Properties predicted by machine learning for materials that may not exist:

amorphous Si57Ti43 oxide | ML-r2SCAN+rVV10 (remark: a learned potential made the glass) | mass density: 2.74 g/cm³